Properties predicted by machine learning for materials that may not exist

## gallium-silicon-sulfur glass (47 at.% Ga, 36 at.% Si and 17 at.% S)
ML-HSE06 results
remark: a learned potential made the glass
estimated energy gap excluding band tails: 2.05 eV

## amorphous Si52Mg48 oxynitride with 36% N
ML-r²SCAN results
remark: a learned potential made the glass
estimated Eg (with band tails): 3.19 eV

## Si24.6Sc10.5O64.9 glass
ML-r²SCAN results
remark: a learned potential made the glass
estimated Eg (with band tails): 4.33 eV

## Mg16.7Si13La7.3Al3.7O59.3 glass
ML-r²SCAN results
remark: a learned potential made the glass
estimated Eg (with band tails): 4.27 eV

## Sc36.5Si6.4O36N21.1 glass
ML-r²SCAN results
remark: a learned potential made the glass
estimated Eg (with band tails): 2.86 eV

## germanium-tellurium-selenium glass (39 at.% Ge, 31 at.% Te and 30 at.% Se)
ML-HSE06 results
remark: a learned potential made the glass
estimated energy gap excluding band tails: 1.51 eV

## germanium-silicon-arsenic-selenium glass (8 at.% Ge, 10 at.% Si, 27 at.% As and 55 at.% Se)
ML-HSE06 results
remark: a learned potential made the glass
estimated energy gap excluding band tails: 2.31 eV

## germanium-selenium-sulfur glass (28 at.% Ge, 32 at.% Se and 40 at.% S)
ML-HSE06 results
remark: a learned potential made the glass
estimated energy gap excluding band tails: 2.72 eV

## amorphous Al53As38Sc9 oxide
ML-r²SCAN results
remark: a learned potential made the glass
estimated Eg (with band tails): 3.74 eV

## Si27.9La8.8O51.9N11.4 glass
ML-r²SCAN results
remark: a learned potential made the glass
estimated Eg (with band tails): 3.59 eV

## Ge20.8Y9.8Sr4.4Ti1.5O63.6 glass
ML-r²SCAN results
remark: a learned potential made the glass
estimated Eg (with band tails): 3.76 eV

## Si30.5Sc6.3O48.7N14.5 glass
ML-r²SCAN results
remark: a learned potential made the glass
estimated Eg (with band tails): 3.36 eV

## amorphous Si75Sc14Ti11 oxynitride with 8% N
ML-r²SCAN results
remark: a learned potential made the glass
estimated Eg (with band tails): 2.81 eV

## germanium-antimony-tellurium glass (14 at.% Ge, 23 at.% Sb and 63 at.% Te)
ML-r2SCAN+D3 results
remark: a learned potential made the glass
estimated energy gap excluding band tails: 0.94 eV

## Sc17.7Si17.3Ta3.5O44.9N16.6 glass
ML-r²SCAN results
remark: a learned potential made the glass
estimated Eg (with band tails): 3.09 eV

## arsenic-antimony-selenium glass (5 at.% As, 12 at.% Sb and 83 at.% Se)
ML-r2SCAN+D3 results
remark: a learned potential made the glass
estimated energy gap excluding band tails: 1.30 eV